Machine-learning estimates, not calculations

4H-SiC (P6$_3$mc, #186), complex formed by a gallium-for-silicon substitution and a vanadium-for-silicon substitution by ML-predicted HSE06 => E$_b$ ((Ga$_{Si}$-vanadium$_{Si}$)′′ formed from Ga$_{Si}$′ + vanadium$_{Si}$′, positive = bound) -0.48 eV